# ML estimates for known or invented materials (not calculations)

[ML-r2SCAN+rVV10] Fe₂PdCu [P6₃/mmc]: predicted band gap = 0.00 eV
[ML-DFT-r2SCAN] In₃CuAu₄ [R-3m]: predicted band gap = 0.00 eV
[ML-DFT-r2SCAN] RuMg₃La₂P₄ [P-4m2]: predicted band gap = 0.00 eV
[ML-r2SCAN+rVV10] IrPd₂Se₆ [C2/m]: predicted band gap = 0.00 eV
[ML-r2SCAN+rVV10] TaS [R-3m]: predicted band gap = 0.00 eV
[ML-DFT-r2SCAN] Sr₁₀Te₁₀As₇Rh₇ [P-31m]: predicted band gap = 0.00 eV
[ML-DFT-r2SCAN] AlMg₁₅CaLi [Pmmn]: predicted band gap = 0.00 eV
[ML-r2SCAN+rVV10] BaPbV2O7 [P21/c]: predicted band gap = 3.24 eV